Estimated by a model fitted to DFT

crystal & theory & remark & interface separation energy [J m⁻²] \\
\hline
Fd-3m YNi2(100) on Fd-3m TiW(100) [bcc (100)] & ML-predicted r²SCAN+rVV10 & - & 3.6 \\
NdGa2(0001) (P6/mmm) covered by ZrRh3(111) (Pm-3m) & ML-predicted r²SCAN+rVV10 & - & 3.65 \\
Immm V3B4(112) on P-62m CaAgAs(10-10) & ML-predicted r²SCAN+rVV10 & this method failed a lab check: work of separation & 2.58 \\
Ar(111) (Fm-3m) covered by Ba2BiSbO6(0001) (R-3) & ML-predicted r²SCAN+rVV10 & - & 0.18 \\